# Neural-network predictions for possibly hypothetical materials

When Sc4AgCr [P-6m2] is calculated with ML-r2SCAN, the elastic modulus c13 is 41 GPa.
We ran ML-r2SCAN on Ga5As2PS3 [Pmm2] and found that its elastic modulus c13 is 35 GPa.
We ran ML-r2SCAN on Ba2In5Cu6Pt4 [P4/n] and found that its elastic modulus c13 is 66 GPa.
When RuCoGa [P-62m] is calculated with ML-r2SCAN, the elastic modulus c13 is 149 GPa.